Estimated by a model fitted to DFT

ML-r2SCAN+rVV10 predicts that C15 YPt₂(110) on cubic CaTe(100) (remark: this method failed a lab check: work of separation) has a work of separation of 1.35 J/m².
ML-r2SCAN+rVV10 predicts that hexagonal Pt₂B(0001) on palmierite-type Ba₃V₂O₈(0001) (remark: this method failed a lab check: work of separation) has a work of separation of 0.59 J/m².
ML-r2SCAN+rVV10 gives I4/mmm In(001) on P4/mmm K2PdCl4(111) (remark: this method failed a lab check: work of separation) a work of separation of 0.46 J/m².
ML-r2SCAN+rVV10 gives cubic Rb₂TeCl₆(100) on tetragonal Ba₄As₂O(001) a work of separation of 0.31 J/m².
ML-r2SCAN+rVV10 gives β-PbF₂(110) on cubic RbH(110) a work of separation of 0.88 J/m².
ML-r2SCAN+rVV10 gives Cmcm ZrSi2(010) on Fdd2 Sr3As4(110) (remark: this method failed a lab check: work of separation) a work of separation of 1.73 J/m².
ML-r2SCAN+rVV10 gives P6222 NbGe2(0001) on Pnma MoGe2(100) a work of separation of 2.59 J/m².
ML-r2SCAN+rVV10 predicts that orthorhombic BaCu₂Se₂(101) on orthorhombic BaBr₂(001) has a work of separation of 0.57 J/m².
ML-r2SCAN+rVV10 gives C15 ZrW₂(100) on cubic Nb₃Sn(100) a work of separation of 5.64 J/m².
ML-r2SCAN+rVV10 gives rhombohedral RbLuSe₂(101̄4) on rhombohedral MgAl₂Se₄(0001) a work of separation of 0.22 J/m².
ML-r2SCAN+rVV10 gives P63/mmc Re(0001) on P4/mbm Nb3Si2(100) a work of separation of 4.27 J/m².
ML-r2SCAN+rVV10 predicts that trigonal TiSe₂(0001) on cubic ZrRh₃(110) has a work of separation of 1.94 J/m².
ML-r2SCAN+rVV10 predicts that Pm-3m TbZn(110) on R32 Ni3Se2(01-12) has a work of separation of 2.63 J/m².
ML-r2SCAN+rVV10 predicts that Pnma IrGe(101) on Fm-3m ErSb(100) has a work of separation of 1.79 J/m².
ML-r2SCAN+rVV10 predicts that hexagonal Nb₄AlC₃(0001) on hexagonal LaCu₂(0001) has a work of separation of 3.72 J/m².
ML-r2SCAN+rVV10 gives fcc Th(110) on hexagonal NbSe₂(0001) a work of separation of 2.2 J/m².
ML-r2SCAN+rVV10 gives cubic YPd₃(100) on tetragonal Ni₂B(101) a work of separation of 3.6 J/m².
ML-r2SCAN+rVV10 gives Fm-3m Pd(100) on R-3m CuCrO2(11-20) (remark: this method failed a lab check: work of separation) a work of separation of 1.9 J/m².
ML-r2SCAN+rVV10 predicts that hexagonal YCu₅(0001) on tetragonal Ba₂ZnN₂(001) (remark: this method failed a lab check: work of separation) has a work of separation of 1.47 J/m².
ML-r2SCAN+rVV10 gives bcc Mo(110) on cubic NiMnSb(110) a work of separation of 3.49 J/m².
ML-r2SCAN+rVV10 gives Fm-3m Ag(110) on Cmc21 Cs2Se3(110) (remark: this method failed a lab check: work of separation) a work of separation of 0.59 J/m².
ML-r2SCAN+rVV10 gives cubic BeSe(100) on hexagonal AlN(112̄0) a work of separation of 2.09 J/m².
ML-r2SCAN+rVV10 predicts that Fm-3m Co2FeAl(100) on Fm-3m TbAs(100) has a work of separation of 3.18 J/m².
ML-r2SCAN+rVV10 predicts that trigonal MgBe₂N₂(101̄1) on tetragonal NdOBr(001) has a work of separation of 0.32 J/m².
ML-r2SCAN+rVV10 gives hexagonal TaSi₂(0001) on rhombohedral Bi₃Se₄(0001) a work of separation of 1.38 J/m².
ML-r2SCAN+rVV10 gives Pm-3m TiIr3(111) on P63/mmc Ta3AlC2(0001) a work of separation of 5.94 J/m².
ML-r2SCAN+rVV10 predicts that cubic LaRu₂(111) on tetragonal BiOCl(001) (remark: this method failed a lab check: work of separation) has a work of separation of 0.92 J/m².
ML-r2SCAN+rVV10 predicts that Fm-3m YH2(111) on Fm-3m ZrC(100) has a work of separation of 2.04 J/m².
ML-r2SCAN+rVV10 gives Im-3m Nb(100) on I4/mmm Ba2ZrO4(001) (remark: this method failed a lab check: work of separation) a work of separation of 1.27 J/m².
ML-r2SCAN+rVV10 gives a Cu(111)/BaO-terminated cubic perovskite-structured BaSnO₃(001) stack (remark: this method failed a lab check: a work of adhesion's change between two substrates) a work of separation of 0.73 J/m².
ML-r2SCAN+rVV10 predicts that fcc Ac(110) on antiperovskite Ti₃InN(110) has a work of separation of 2.64 J/m².
ML-r2SCAN+rVV10 predicts that β-W(110) on ε-ZnO₂H₂(001) (remark: this method failed a lab check: work of separation) has a work of separation of 2.1 J/m².